# Predictions of a model fitted to DFT for real and hypothetical materials (not calculations)

## YLuO3/Ba0.5Sr0.5Sn0.5Ti0.5O3 on NaTaO3(001)
an ML model of a dielectric-dependent hybrid with spin–orbit coupling results
remark: this method failed a lab check
valence-band edge of the first layer above that of the second layer: 0.89 eV

## YWN₃ (P321)
ML-r2SCANh results
remark: without LO-TO splitting
top zone-centre optical mode: 1013 cm⁻¹

## amorphous Hf46Al40La14 oxide
ML-r2SCAN+rVV10 results
remark: a learned potential made the glass
formation energy per atom: -3.56 eV atom⁻¹

## YNi₂Zn₃ (Immm)
ML-r2SCAN results
E_form: -0.35 eV atom⁻¹

## Ni₂O (I4₁/amd), (112) surface
ML-r2SCAN results
E_surf: 1.19 J/m2

## Sr₂GaRhO₅ (Cmc2₁), Rh_Sr defect, optimal growth conditions for forming the defect
ML-r2SCAN with HSE06 band edges results
remark: further charges may be stable
formation energy with the Fermi level at midgap: 1.90 eV

## amorphous As₆S₃₂Sb₁₉Te₄₃
ML-r2SCAN results
remark: a learned potential made the glass
static k value: 28.7

## PtRhF6 (C2)
ML-r2SCAN results
static dielectric constant κ: 6.6

## Sr₃MnIrO₆ (C2/c)
ML-r2SCAN results
me*: 7.3 m₀

## C₁₈H₁₆VN₅Co₄ (P1̄)
ML-r2SCAN+rVV10 results
effective mass of holes: 10.8 m₀

## In₀.₅₆₂₅Ga₀.₄₃₇₅As₀.₅₆₂₅P₀.₄₃₇₅/In₀.₂₅Al₀.₃₁₂₅Ga₀.₄₃₇₅As heterojunction, (001) orientation, at the in-plane lattice constant of InP
ML-HSE06 with spin–orbit coupling results
remark: this method failed a lab check
valence-band edge of the first layer above that of the second layer: -0.05 eV

## LaPdSbO₆ (P3̄1c)
ML-evGW0 results
predicted electronic band gap: 4.16 eV

## amorphous SiO₂/HfO₂ stack with an oxide layer whose cations are 50% magnesium and 50% titanium
ML-r2SCAN results
remark: a learned potential made the glass; this method failed a lab check; the HfO2 is largely crystalline
threshold voltage shift ΔVth: -0.180 V

## amorphous Ga₀.₉N₀.₁O₁.₆/1L-MoS₂ interface
ML-r2SCAN with hybrid band edges results
remark: a learned potential made the glass; this method failed a lab check
electron barrier height: 0.18 eV

## Ti₄Cr₃Mn₅ (Amm2)
ML-r2SCAN results
E_form: -0.02 eV atom⁻¹

## amorphous B₀.₃₉Hf₀.₃₁Si₀.₂₅La₀.₀₅O₁.₇₈
ML-r2SCAN+rVV10 results
remark: a learned potential made the glass
modulus of elasticity in tension: 71 GPa

## matlockite-structured BiOCl(001) covered by Cu(111)
ML-r2SCAN+rVV10 with HSE06 band edges results
Ec − EF at the interface: -0.03 eV

## In₂VO₄(AsO₄) (Amm2), neutral Vac_O defect, O-rich conditions
ML-r2SCAN results
energy of formation: 2.20 eV

## PtCoO₂/GaN(0001) Schottky contact
ML-r2SCAN with HSE06 band edges results
remark: this method failed a lab check
Ec − EF at the interface: 0.61 eV

## CdS(112̄0) [P6₃mc] covered by Ca₃SnO(110) [Pm3̄m]
ML-r2SCAN+rVV10 with HSE06 band edges results
valence-band edge of the film above that of the substrate: 2.65 eV

## LaSiO (R3̄m)
ML-r2SCAN+rVV10 results
shear modulus: 56 GPa

## amorphous SiO₂/HfO₂ stack with a layer of thorium oxide
ML-r2SCAN results
remark: a learned potential made the glass; this method failed a lab check; the HfO2 is largely crystalline
threshold voltage shift ΔVth: -0.413 V

## Ba₀.₅Pb₀.₅Ti₀.₇₅Ge₀.₂₅O₃/CaHfO₃ heterojunction, (001) orientation, at the in-plane lattice constant of AgSbO₃
an ML model of a dielectric-dependent hybrid with spin–orbit coupling results
remark: this method failed a lab check
conduction-band edge of the second layer above that of the first layer: 2.86 eV

## C₇H₈AuBrN₂ (P1̄)
ML-GW (G0W0@r2SCAN) results
predicted electronic band gap: 4.85 eV

## InAs(110) [F4̄3m] covered by HoRh(110) [Pm3̄m]
ML-r2SCAN+rVV10 with HSE06 band edges results
remark: this method failed a lab check; 4f levels left out
Ec − EF at the interface: -0.54 eV

## Sr₂Zn₄Cu₂IrAu (P2₁)
ML-r2SCAN results
plasma energy ħω_p: 3.82 eV

## AuSb₂/diamond(001) Schottky contact
ML-r2SCAN results
specific interfacial energy: 4.41 J/m2

## amorphous AlSiCaOxNy (Al:Si:Ca = 76:14:10, O:N = 76:24)
ML-r2SCAN+rVV10 results
remark: a learned potential made the glass
modulus of elasticity in tension: 152 GPa

## YSb on GaN(0001)
ML-r2SCAN with HSE06 band edges results
remark: this method failed a lab check
Ec − EF at the interface: 0.78 eV

## bilayer NbTe2
ML-r2SCAN+rVV10 results
remark: this method failed a lab check
work of adhesion: 0.452 J/m2

## germanium diselenide (P2₁/c), Br_Se defect
ML-r2SCAN+rVV10 with HSE06 band edges results
remark: further charges may be stable
(+1/0) CTL above the VBM: 1.40 eV

## BeCdZn₂Se₄ (I4̄2m), (112) surface
ML-r2SCAN results
IP: 6.06 eV